According to ML-r2SCAN, monoclinic Rh$_{2}$FeGe$_{4}$ in C2/m has an α$_{V}$/3 at 300 K of 11.2 10⁻⁶/K. At the ML-r2SCAN+rVV10 level, tetragonal Al$_{2}$CuNiS$_{4}$ in I$\bar{4}$ shows an α$_{V}$/3 at 300 K of 7.2 10⁻⁶/K. At the ML-r2SCAN level, Sc5Sb4 in P63/mcm shows an α$_{V}$/3 at 300 K of 12.9 10⁻⁶/K. According to ML-r2SCAN, quasi-harmonic to first order, triclinic NaSi$_{3}$RuO$_{9}$ in P$\bar{1}$ has a r²SCAN orientation-averaged coefficient of linear thermal expansion at 300 K of 5.5 10⁻⁶/K. At the ML-r2SCAN, quasi-harmonic to first order level, triclinic UScZr$_{2}$Ca$_{2}$Po$_{9}$ in P1 shows a r²SCAN orientation-averaged coefficient of linear thermal expansion at 300 K of 14.2 10⁻⁶/K. At the ML-r2SCAN, quasi-harmonic to first order level, monoclinic Y$_{4}$CSe in P2/m shows a r²SCAN orientation-averaged coefficient of linear thermal expansion at 300 K of 9.1 10⁻⁶/K. According to ML-r2SCAN+rVV10, orthorhombic Pb$_{3}$Pt$_{2}$O$_{5}$ in Cmmm has an α$_{V}$/3 at 300 K of 7.7 10⁻⁶/K. According to ML-r2SCAN, triclinic C$_{40}$H$_{32}$N$_{2}$O$_{4}$ in P$\bar{1}$ has an α$_{V}$/3 at 300 K of 20.1 10⁻⁶/K.